Estimates from a network trained on simulations for real and hypothetical materials (not calculations)

Q: What does ML-r2SCAN+rVV10 give for AlNb2Te4 (space group #14)?
A: The E_coh with spin-orbit coupling is 4.32 eV/atom.

Task: estimate the ML-DFT-r2SCAN result for Na4WSe5 (space group #2).
Answer: E_coh with spin-orbit coupling 3.30 eV/atom

Q: What does ML-r2SCAN+rVV10 give for Ba10SrCaS12 (space group #1)?
A: The E_coh with spin-orbit coupling is 5.04 eV/atom.

Q: What does ML-DFT-r2SCAN give for Ca12Cu3Ge12Au (space group #157)?
A: The E_coh with spin-orbit coupling is 3.70 eV/atom.

Task: estimate the ML-r2SCAN+rVV10 result for Rb6BaCl8 (space group #225).
Answer: E_coh with spin-orbit coupling 3.54 eV/atom

Task: estimate the ML-DFT-r2SCAN result for Na4SiSe4 (space group #62).
Answer: E_coh with spin-orbit coupling 3.22 eV/atom

Task: estimate the ML-DFT-r2SCAN result for P4NbHg4 (space group #87).
Answer: E_coh with spin-orbit coupling 2.55 eV/atom

Q: What does ML-r2SCAN+rVV10 give for InSn2Sb (space group #23)?
A: The E_coh with spin-orbit coupling is 2.91 eV/atom.